amorphous Ti43Hf37Mg20 oxide by ML-r2SCAN (remark: a learned potential made the glass) => low-frequency dielectric constant 21.4
amorphous Si–Al–Ti–O (14.8 at.% Si, 10.9 at.% Al, 9.5 at.% Ti and 64.9 at.% O) by ML-r2SCAN (remark: a learned potential made the glass) => low-frequency dielectric constant 7.8